Machine-learning estimates, not calculations

{"compound": "Fd-3m HfMo2(110) on Cc Cu2SnS3(010)", "method": "ML-r2SCAN+rVV10", "remark": "this method failed a lab check: work of separation", "ideal work of separation (W_sep) [J m-2]": 3.64}
{"compound": "film of Nb2GaC(0001) (P6_3/mmc) on ZnO(10-10) (P6_3mc)", "method": "ML-r2SCAN+rVV10", "remark": "this method failed a lab check: work of separation", "ideal work of separation (W_sep) [J m-2]": 3.22}
{"compound": "film of MoN(10-10) (P6_3mc) on TaIr3(100) (Pm-3m)", "method": "ML-r2SCAN+rVV10", "ideal work of separation (W_sep) [J m-2]": 5.45}
{"compound": "film of AgAuF4(100) (I4/mcm) on AgCl(100) (Fm-3m)", "method": "ML-r2SCAN+rVV10", "ideal work of separation (W_sep) [J m-2]": 0.58}